| Formula | Space group | Theory | Reflectance below the gap |
|---|---|---|---|
| RbCoF$_{3}$ | Pm$\bar{3}$m | ML-r²SCAN+U and HSE06 | 0.044 |